Surrogate-model predictions

estimated r2SCAN+rVV10 run on L12 ScRh3(100) deposited on cubic CaS(100) (remark: this method failed a lab check: work of separation) finished: work of separation = 1.86 J/m²
estimated r2SCAN+rVV10 run on cubic Ir(100) deposited on hexagonal LaSeF(10-10) (remark: this method failed a lab check: work of separation) finished: work of separation = 0.75 J/m²
estimated r2SCAN+rVV10 run on I4/mcm TiSb2(110) on P42/mnm MgF2(100) (remark: this method failed a lab check: work of separation) finished: work of separation = 0.84 J/m²
estimated r2SCAN+rVV10 run on tetragonal Ag2BaGeS4(001) deposited on cubic ZnSe(110) finished: work of separation = 0.34 J/m²